# Properties predicted by machine learning for materials that may not exist (not first-principles results)

Q: What does ML-r²SCAN+rVV10 give for amorphous Sr62Sn7Sb31 (remark: a learned potential made the glass)?
A: The mass density ρm is 4.44 g/cm³.

Task: estimate the ML-r²SCAN+rVV10 result for monoclinic PrS6Yb3 [P21/m, no. 11].
Answer: modulus of elasticity in shear 35.3 GPa

Task: estimate the ML-r²SCAN+rVV10 result for sodium chloride (110) [Fm-3m] on potassium hexachlorostannate (110) [Fm-3m] (remark: this method failed a lab check).
Answer: separation work 0.27 J/m^2

Q: What does ML-r²SCAN+rVV10 with HSE06 band edges give for ML tin monoxide in contact with ruthenium aluminide (110) (remark: this method failed a lab check)?
A: The barrier height ΦBn is 1.87 eV.